{"formula": "Ga₃OsU₂", "sg": "Pbca, orthorhombic", "xc": "ML-DFT-r2SCAN", "remark": "probably metallic, and in good metals electrons carry most of the heat", "minimum lattice thermal conductivity [W/(m K)]": 0.620}
{"formula": "NaBrCl₄", "sg": "C2/c, monoclinic", "xc": "ML-r2SCAN+rVV10", "volume [Å³/atom]": 27.3}
{"formula": "CdMg₃Te₄", "sg": "P4̄3m, cubic", "xc": "ML-r2SCAN+rVV10", "elastic constant (C11) [GPa]": 48}
{"formula": "HfTiNi2Cu2Ga2", "sg": "P-4m2", "xc": "ML-DFT-r2SCAN", "absorption of a small sphere in water (700 to 1350 nm) [μm²/μm³]": 5.53}